# Output of a DFT surrogate

Calculations on BaMnO8S2 [R-3] with ML-r²SCAN+U and HSE06 yield a static dielectric constant of 8.5.
With ML-r²SCAN+rVV10, we obtain for Be4Ca2Cd2Se7Te [P2/m] a static dielectric constant of 11.0.